# A fitted model's guesses for materials that may not exist (not first-principles results)

Compound & Symmetry & Case & Theory & Remark & Result \\
\hline
hexagonal Zr$_3$C$_2$Cl$_2$ & P6$_3$mc & - & ML-r2SCAN+rVV10 & - & G 39.9 GPa \\
orthorhombic Ag$_3$TaSe$_2$S$_2$ & Pmn2$_1$ & (120) face & ML-r2SCAN+rVV10 & - & specific surface energy 0.30 J/m^2 \\
V$_2$AlC on top of AlGaN$_2$ (000$\bar{1}$) & - & - & ML-r2SCAN with HSE06 band edges & this method failed a lab check & Schottky barrier to the conduction band 1.32 eV \\
tetragonal Y$_4$Ge$_2$O$_7$Se$_3$ & I4$_1$/amd & - & ML-hybrid DFT (HSE06) & - & electronic contribution to the dielectric constant 5.17 \\
triclinic Ra$_7$Ti$_2$Nb$_4$Ga$_4$Pb$_2$O$_{29}$ & P$\bar{1}$ & temperature: 300 K & ML-DFT (r2SCAN) & - & κ$_L$ (isotopically pure) 1.77 W/(m·K) \\
amorphous Ga0.6La0.4O1.5 on monolayer MoS2 & - & - & ML-r2SCAN with hybrid band edges & a learned potential made the glass; this method failed a lab check & conduction band offset (CBO, barrier for electrons) 2.28 eV \\
orthorhombic NiPt$_2$Ga$_3$ & Cmmm & - & ML-r2SCAN, from the Fermi surface & - & mean plasma frequency 6.56 eV \\
amorphous Si$_{0.69}$Al$_{0.31}$O$_{1.14}$N$_{0.47}$ & - & - & ML-DFT (r2SCAN) & a learned potential made the glass & energy of formation per atom -2.34 eV per atom \\
rhombohedral Ba$_3$As$_2$O$_8$ (0001) covered by hexagonal InGaO$_3$ (0001) & - & - & ML-r2SCAN+rVV10 with HSE06 band edges & - & valence-band edge of the film above that of the substrate -2.51 eV \\
ScIn2GaO6 & P-1 & - & ML-r2SCAN, quasi-harmonic to first order & - & r²SCAN orientation-averaged coefficient of linear thermal expansion at 300 K 5.6 ppm/K \\
monoclinic Rb$_2$CuO$_2$ & C2/m & - & ML-DFT (r2SCAN) & - & m$_e$* 10.1 m_0 \\
hexagonal YNiRhSn$_2$ & P6$_3$mc & - & ML-DFT (r2SCAN) & - & bulk modulus K 116 GPa \\
Pd(001) on Na2O(111) (antifluorite structure) & - & - & ML-r2SCAN+rVV10 with HSE06 band edges & - & Schottky barrier to the conduction band 2.50 eV \\
orthorhombic Cu$_3$Ge (001)/trirutile ZnSb$_2$O$_6$ (100) & - & - & ML-r2SCAN+rVV10 & this method failed a lab check & separation work 1.35 J/m^2 \\
monoclinic AgNiCr(PO$_4$)$_2$ & Pc & - & ML-r2SCAN+U & - & bulk modulus K 123 GPa \\
Sr6V9O25 & R-3 & - & ML-DFT (r2SCAN) & - & plasma frequency 0.84 eV \\
Fd-3m MgAl2O4(100) on P63mc ZnO(0001)A & - & - & ML-r2SCAN+rVV10 with HSE06 band edges & - & valence-band edge of the film above that of the substrate -1.13 eV \\
tetragonal SmRuSi & P4/nmm & - & ML-DFT (r2SCAN) & - & E$_{form}$ -0.86 eV per atom \\
tetragonal CuCo$_2$Ga$_3$ & P4/mmm & (103) face & ML-RPBE & - & RPBE-calculated adsorption energy E$_{ads}$ for OH 0.14 eV \\
ML PdSe$_2$ contacted by Mg (0001) & - & - & ML-r2SCAN+rVV10 & - & ideal work of separation (unrelaxed) 3.45 J/m^2 \\
body-centered cubic Li & - & single calcium impurity atom & ML-DFT (r2SCAN) & - & solution energy referenced to the solute's elemental chemical potential 0.62 eV \\
In0.625Al0.0625Ga0.3125As/In0.5625Al0.4375As on GaAs(110) & - & - & ML-HSE06 + SOC & this method failed a lab check & conduction-band edge of the second layer above that of the first layer 0.33 eV \\
monoclinic KBaBiWO$_6$ & P2$_1$/m & $\mathrm{Vac_{O}}^{×}$ defect, in the oxygen-rich limit & ML-DFT (r2SCAN) & - & defect formation energy 3.96 eV \\
tetragonal InPt$_3$ & I4/mmm & - & ML-DFT (r2SCAN) & - & plasma frequency 4.09 eV \\
rhombohedral ordered Sn$_{0.75}$Ge$_{0.25}$Te & R3m & $\mathrm{Ru_{i}}$ defect & an ML model of the study of a defect (r2SCAN+rVV10, against HSE06's band edges) & further charges may be stable & defect formation energy at mid-gap under the most favorable growth conditions 2.25 eV \\
tetragonal CdBeS$_2$ & I$\bar{4}$2d & (110) face, from the bulk band edges & ML-hybrid DFT (HSE06) & - & ionization potential 6.74 eV \\
In4MgS7 & P-3m1 & - & ML-r2SCAN+rVV10 & - & bulk modulus K 46.0 GPa \\
Zn2Ga2O5 & Cmcm & - & ML-DFT (r2SCAN) & - & electronic contribution to the dielectric constant 3.88 \\
amorphous Se$_{46}$Sb$_{28}$Ge$_{26}$ & - & - & ML-r2SCAN+rVV10 & a learned potential made the glass & ΔE$_{form}$ -0.09 eV per atom \\
cubic CuFe$_7$ & Fm$\bar{3}$m & (111) face & ML-DFT (r2SCAN) & - & DFT-r2SCAN OH adsorption energy -1.09 eV \\
cubic Dy$_3$Ag$_3$Sb$_4$ & I$\bar{4}$3d & - & ML-DFT (r2SCAN) & - & effective mass of holes 0.84 m_0 \\
Rb6Si5Te3Se7S3 & C2/m & - & ML-r2SCAN+rVV10 & - & effective mass of holes 2.66 m_0 \\